Surrogate-model predictions

| Crystal | Method | Remark | Ideal work of separation [J m-2] |
|---|---|---|---|
| Pm-3m TiRu(111) on C2/c GdNbO4(010) | estimated r2SCAN+rVV10 | this method failed a lab check: work of separation | 1.9 |
| ZrGe(110)/SrRuO3(010) interface | estimated r2SCAN+rVV10 | - | 3.4 |
| VB(010)/cubic La(100) interface | estimated r2SCAN+rVV10 | - | 2.9 |
| TiSi2(010) [Cmcm]/LuS(100) interface | estimated r2SCAN+rVV10 | - | 2.1 |
| Pt3Ge(112)/NiAl(110) interface | estimated r2SCAN+rVV10 | - | 3.5 |
| Fm-3m GdSb(100) on I4/mmm Ba2PbO4(001) | estimated r2SCAN+rVV10 | this method failed a lab check: work of separation | 1.8 |
| tetragonal YSi2(101)/Al(111) interface | estimated r2SCAN+rVV10 | - | 1.7 |
| Mo2B(001)/ZnGa2Se4(100) interface | estimated r2SCAN+rVV10 | this method failed a lab check: work of separation | 2.2 |
| NdCuS2(001)/cubic ZrO2(111) interface | estimated r2SCAN+rVV10 | - | 0.8 |
| Ta-ended Ta2B(001) (CuAl2 type)/Pt(001) interface | estimated r2SCAN+rVV10 | this method has passed no lab check, and failed one on pairs that react | 6.3 |
| Ti2GaN(0001)/HfO2(010) [Pbca] interface | estimated r2SCAN+rVV10 | this method failed a lab check: work of separation | 3.3 |
| W2C(101)/Th2N2Te(101) interface | estimated r2SCAN+rVV10 | this method failed a lab check: work of separation | 2.4 |
| P6/mmm TaB2(10-11) on Fddd TiGe2(001) | estimated r2SCAN+rVV10 | - | 2.8 |
| Pb(100)/Nb3Al2C(100) interface | estimated r2SCAN+rVV10 | - | 2.1 |
| Pd4S(110)/IrGe(001) interface | estimated r2SCAN+rVV10 | - | 3.4 |
| P-6m2 ZrTe(10-11) on Fd-3m Fe3O4(110) | estimated r2SCAN+rVV10 | - | 2.2 |
| Immm Ti3B4(001) on I4/mmm Ca4P2O(001) | estimated r2SCAN+rVV10 | this method failed a lab check: work of separation | 1.2 |
| LiTl(110)/Tb(10-11) interface | estimated r2SCAN+rVV10 | - | 2 |
| tetragonal PbTiO3(100)/KYS2(0001) interface | estimated r2SCAN+rVV10 | - | 0.5 |
| Pm-3m ScPd3(110) on Pm-3n Mo3Si(110) | estimated r2SCAN+rVV10 | - | 4.5 |
| YbIn(110)/Nb21S8(110) interface | estimated r2SCAN+rVV10 | - | 2.8 |
| Cu3Al(100)/PdCu3(110) interface | estimated r2SCAN+rVV10 | - | 3.2 |
| Sr-ended SrHfO3(101) (orthorhombic perovskite type)/Cd(0001) interface | estimated r2SCAN+rVV10 | this method failed a lab check: a work of adhesion's change between two substrates | 0.7 |
| P4/mmm FePd(101) on Pm-3m RuAl(110) | estimated r2SCAN+rVV10 | - | 4 |